Estimates, from a fitted model

For each compound: ML-estimated formation enthalpy [eV/atom]; ML-estimated volume per atom [Å³]
ThMnSe6Bi2: -0.88, 26.6
UGeO5: -2.65, 14.78
Fm-3m PuC: -0.38, 16.14
ThZr: -0.09, 28.2
PuBa2C2O8: -2.73, 14.85
Th0.3Y0.7C0.99: -0.56, 17.82
Th2MnP3: -1.38, 20.9
In3Np: -0.33, 24.4
OsSnThSrO7: -2.56, 13.52
OsThO4: -2.61, 12.70
ThGe3: -0.53, 20.8
U2GeH4O10: -2.24, 12.77
ThLa2: -0.01, 36.2